Machine-learning estimates for possibly hypothetical materials:

With ML-r²SCAN, we obtain for the copper cobalt selenide CuCo2Se4 in Fd-3m a longitudinal sound speed of 4.78 km/s.

Calculations on TiAuB in Cmcm with ML-r²SCAN yield a longitudinal sound speed of 5.46 km/s.

With ML-r²SCAN, we obtain for Ni2InCu in Cmmm a longitudinal sound speed of 5.09 km/s.

Calculations on dysprosium oxychloride (DyOCl) in P2_1/c with ML-r²SCAN yield a longitudinal sound speed of 4.34 km/s.

With ML-r²SCAN, we obtain for Mn8P3Te4S in P4/mmm a longitudinal sound speed of 3.72 km/s.

With ML-r²SCAN, we obtain for ZnSnO2F2 in Pm a longitudinal sound speed of 5.82 km/s.

Calculations on Na3Au5Pb in Imma with ML-r²SCAN yield a longitudinal sound speed of 2.71 km/s.

Calculations on Sc6Ga3Os2RuF6 in I4/mmm with ML-r²SCAN yield a longitudinal sound speed of 5.52 km/s.